Estimates for ideal, clean interfaces

| compound | theory | remark | result |
|---|---|---|---|
| TiO$_{2}$(101) [I4$_{1}$/amd]/Te$_{2}$O$_{5}$(001) interface | ML-estimated r²SCAN+rVV10 | - | work of separation (WoS) 0.79 J/m2 |
| F-43m NiMnSb(110) on Pnma YCuS2(100) | ML-estimated r²SCAN+rVV10 | this method failed a lab check: work of separation | work of separation (WoS) 0.81 J/m2 |
| P63/mmc BN(0001) on Fm-3m Mg2Ge(110) | ML-estimated r²SCAN+rVV10 | - | work of separation (WoS) 0.27 J/m2 |
| Cmcm Y3Ge4(001) on Fm-3m Ir(110) | ML-estimated r²SCAN+rVV10 | - | work of separation (WoS) 4.24 J/m2 |
| V$_{3}$Ge(100)/V(110) interface | ML-estimated r²SCAN+rVV10 | - | work of separation (WoS) 4.79 J/m2 |
| In(110)/Ca$_{4}$P$_{2}$O(001) interface | ML-estimated r²SCAN+rVV10 | this method failed a lab check: work of separation | work of separation (WoS) 0.8 J/m2 |
| rhombohedral CuAlO$_{2}$(01$\bar{1}$2)/BeTe(110) interface | ML-estimated r²SCAN+rVV10 | - | work of separation (WoS) 0.46 J/m2 |
| R-3c Ni3C(10-14) on P43212 Y2Ge2O7(001) | ML-estimated r²SCAN+rVV10 | this method failed a lab check: work of separation | work of separation (WoS) 1.39 J/m2 |
| LaScO$_{3}$(100)/CaZrO$_{3}$(100) interface | ML-estimated r²SCAN+rVV10 | - | work of separation (WoS) 3.06 J/m2 |
| Hf(0001)/VSi$_{2}$(0001) (C40 type) interface | ML-estimated r²SCAN+rVV10 | this method has passed no lab check, and failed one on pairs that react | interfacial cleavage energy 4.41 J/m2 |
| Fe$_{3}$O$_{4}$(100)/Co$_{2}$MnSn(100) interface | ML-estimated r²SCAN+rVV10 | - | work of separation (WoS) 3.09 J/m2 |
| Pnma Ru2Si(010) on Fm-3m Co2MnSn(110) | ML-estimated r²SCAN+rVV10 | - | work of separation (WoS) 4.22 J/m2 |
| Pt$_{2}$Ge$_{3}$(201)/ScAlCO(01$\bar{1}$2) interface | ML-estimated r²SCAN+rVV10 | this method failed a lab check: work of separation | work of separation (WoS) 1.87 J/m2 |
| Nb$_{3}$B$_{2}$(110)/ScB$_{2}$(11$\bar{2}$0) interface | ML-estimated r²SCAN+rVV10 | - | work of separation (WoS) 4.45 J/m2 |
| V$_{2}$GaC(0001)/Ca$_{2}$Ge(001) interface | ML-estimated r²SCAN+rVV10 | this method failed a lab check: work of separation | work of separation (WoS) 2.2 J/m2 |
| ZrMo$_{2}$(100)/MgS(100) interface | ML-estimated r²SCAN+rVV10 | this method failed a lab check: work of separation | work of separation (WoS) 1.9 J/m2 |
| Nb$_{2}$Se$_{9}$(010)/KHoS$_{2}$(10$\bar{1}$4) interface | ML-estimated r²SCAN+rVV10 | - | work of separation (WoS) 0.52 J/m2 |
| PrB$_{6}$(111)/hexagonal Co(0001) interface | ML-estimated r²SCAN+rVV10 | - | work of separation (WoS) 2.93 J/m2 |
| P-43m Cu3VS4(110) on Fd-3m La2Zr2O7(110) | ML-estimated r²SCAN+rVV10 | - | work of separation (WoS) 0.79 J/m2 |
| NiSb$_{2}$(010)/LaMg$_{3}$(100) interface | ML-estimated r²SCAN+rVV10 | - | work of separation (WoS) 2.19 J/m2 |
| P213 PdGa(110) on I-4 Ni3P(110) | ML-estimated r²SCAN+rVV10 | - | work of separation (WoS) 2.55 J/m2 |
| YH$_{2}$(110)/YRh$_{2}$(110) interface | ML-estimated r²SCAN+rVV10 | - | work of separation (WoS) 2.81 J/m2 |
| V(110)/Ti-ended Ti$_{3}$SiC$_{2}$(0001) (312 MAX type) interface | ML-estimated r²SCAN+rVV10 | this method has passed no lab check, and failed one on pairs that react | interfacial cleavage energy 4.43 J/m2 |
| ScNi$_{2}$(100)/Ir(110) interface | ML-estimated r²SCAN+rVV10 | - | work of separation (WoS) 5.13 J/m2 |
| Hf$_{5}$Te$_{4}$(100)/Ru(10$\bar{1}$0) interface | ML-estimated r²SCAN+rVV10 | - | work of separation (WoS) 2.64 J/m2 |
| CrSb(10$\bar{1}$0)/CoPt(001) interface | ML-estimated r²SCAN+rVV10 | - | work of separation (WoS) 4.04 J/m2 |
| Pt(100)/WC(10$\bar{1}$1) interface | ML-estimated r²SCAN+rVV10 | - | work of separation (WoS) 5.45 J/m2 |
| I4/mmm HfH2(101) on Fddd RuAl2(101) | ML-estimated r²SCAN+rVV10 | this method failed a lab check: work of separation | work of separation (WoS) 2.62 J/m2 |
| TiTc(111)/ZnTiO$_{3}$(0001) interface | ML-estimated r²SCAN+rVV10 | this method failed a lab check: work of separation | work of separation (WoS) 2.56 J/m2 |
| Pm-3m YbHg(111) on P-3m1 Ni2In3(01-11) | ML-estimated r²SCAN+rVV10 | - | work of separation (WoS) 1.95 J/m2 |
| TiN(100)/FeSi(100) interface | ML-estimated r²SCAN+rVV10 | this method failed a lab check: work of separation | work of separation (WoS) 3.36 J/m2 |
| FeAl$_{6}$(001)/ZrRu(110) interface | ML-estimated r²SCAN+rVV10 | - | work of separation (WoS) 3.54 J/m2 |